Machine-learning estimates for materials that may not exist (not first-principles results)

According to ML-r2SCAN+rVV10, the CoAl(110)/TiO2-terminated BaTiO3(001) (cubic perovskite type) interface (remark: this method failed a lab check) has a work of separation of 1.7 J/m². According to ML-r2SCAN+rVV10, Bi(0001) on LaOCl(001) (matlockite structure) (remark: this method failed a lab check) has a work of separation of 0.2 J/m². At the ML-r2SCAN+rVV10 level, the Tl(0001)/IrO2(100) (rutile type) interface (remark: this method failed a lab check) shows a work of separation of 1.9 J/m². At the ML-r2SCAN+rVV10 level, the Mo(110)/B-terminated YB2(0001) (aluminium diboride type) interface (remark: this method failed a lab check) shows a work of separation of 6.3 J/m².